These notes report only estimates from a machine-learned model of what the named methods would give, not calculations or measurements. Some random noise has been added.

Our ML-estimated r2SCAN+rVV10 estimate of the work of adhesion (energy per area to part the interface into relaxed surfaces, leaving the impurity where the energy is lower) for an interface holding 13.1 atoms of S per square nanometre between Ni (001) and PdCoO2 (01-12) (remark: this method has passed no lab check, and failed one on pairs that react) is 0.8 J m⁻².
Turning to an interface holding 5.1e14 atoms/cm² of C between Cu (111) and LaScO3 (100) (remark: this method failed a lab check: a work of adhesion's change between two substrates), the ML-estimated r2SCAN+rVV10 work of separation amounts to 1.33 J m⁻².
For the Pt (111)/Al2SiO5 (001) boundary decorated with 12.3 atoms/nm² of C (remark: this method failed a lab check: a work of adhesion's change between two substrates), the relaxed interfacial work of separation at the ML-estimated r2SCAN+rVV10 level of theory is 1.16 J m⁻².
For an overlayer of Pd (111) on Ta2O5 (100) with B at a dose of 8.4e14 cm^-2 at the buried interface (remark: not checked against measurements), we find the ML-estimated r²SCAN impurity-modified work of separation to be 0.8 J m⁻².
For the Bi (0001)/V-terminated VB2 (0001) interface after the addition of 1.1e15 atoms/cm² of O (remark: this method has passed no lab check, and failed one on pairs that react), the film-substrate work of separation (including relaxation, with the impurity remaining on the surface where it is more stable) at the ML-estimated r2SCAN+rVV10 level of theory is 0.4 J m⁻².
Here the impurity-modified work of separation for the W (110)/Y2SiO5 (-111) interface with H at an areal density of 9.2 nm^-2 (remark: this method failed a lab check: a work of adhesion's change between two substrates) is given by ML-estimated r2SCAN+rVV10 as 1.1 J m⁻².
The work of adhesion (energy per area to part the interface into relaxed surfaces, leaving the impurity where the energy is lower) for quartz-type SiO2 (0001) coated with Co (0001), with a sheet density of 4.9e14 H atoms per cm² at the boundary (remark: not checked against measurements), according to ML-estimated r²SCAN, is 0.1 J m⁻².
The value we adopt for the ML-estimated r²SCAN film-substrate work of separation (including relaxation, with the impurity remaining on the surface where it is more stable) of Pd (111) on MgAl2O4 (001) with 0.81 ML of C trapped beneath the film (remark: not checked against measurements) is 0.0 J m⁻².
ML-estimated r2SCAN+rVV10 impurity-modified work of separation for a layer of Mg (0001) on a substrate of MgO (001) with 8.3e14 Zr atoms per square centimetre sandwiched between them (remark: this method failed a lab check: a work of adhesion's change between two substrates): about 1.3 J m⁻².
ML-estimated r2SCAN+rVV10 | NiAl (110) deposited over N at 11.5 atoms per nm² on Ta2C (01-11) (remark: this method has passed no lab check, and failed one on pairs that react) | work of adhesion (energy per area to part the interface into relaxed surfaces, leaving the impurity where the energy is lower) | 2.0 J m⁻²
Within ML-estimated r2SCAN+rVV10, the impurity-modified work of separation for the Hf (0001)-on-Ta2C (01-11) interface carrying 0.75 ML of Al (remark: this method has passed no lab check, and failed one on pairs that react) comes to 4.0 J m⁻².
The ML-estimated r2SCAN+rVV10 result for the relaxed adhesion energy (work per area to split the interface, minimized over which surface keeps the impurity) of Ni (001) on RuO2 (110) with Zr at a dose of 8.9e14 cm^-2 between them (remark: this method has passed no lab check, and failed one on pairs that react) is 2.9 J m⁻².
If you need the relaxed separation energy per unit area for a layer of Ag (111) on a substrate of MoO2 (-101) with F at a coverage of 0.87 ML sandwiched between them (remark: this method has passed no lab check, and failed one on pairs that react), ML-estimated r2SCAN+rVV10 gives 1.6 J m⁻².
As for Pt (001) on WO3 (001) with 2.8 atoms of S per square nanometre between them (remark: this method failed a lab check: a work of adhesion's change between two substrates), the work of separation with ML-estimated r2SCAN+rVV10 comes out at about 0.3 J m⁻².
Using ML-estimated r²SCAN, we find that the work of separation (relaxed separated slabs minus the joined interface, per unit area, with the impurity on its preferred side) for Nb-terminated NbB2 (0001) coated with Li (110), with 1.00 ML of B at the boundary (remark: not checked against measurements) is 2.55 J m⁻².
For the Cu (001)-on-SnO2 (110) interface carrying Zr at an areal density of 12.8 nm^-2 (remark: this method failed a lab check: a work of adhesion's change between two substrates), ML-estimated r2SCAN+rVV10 gives the separation energy per unit area (after relaxation, impurity kept on the side that minimizes the energy) as about 1.1 J m⁻².
In the ML-estimated r²SCAN description of the Cr (110)-on-Y2O3 (110) interface carrying O impurities at 1.0e15 cm⁻² (remark: not checked against measurements), the film-substrate work of separation (including relaxation, with the impurity remaining on the surface where it is more stable) is about 0.7 J m⁻².
The ML-estimated r2SCAN+rVV10 number for the work of separation (relaxed, with the impurity staying on whichever surface gives the lower energy) of Co (0001)/CaF2 (111) with Ti at a coverage of 0.50 ML between film and substrate (remark: this method failed a lab check: a work of adhesion's change between two substrates) is 0.8 J m⁻².
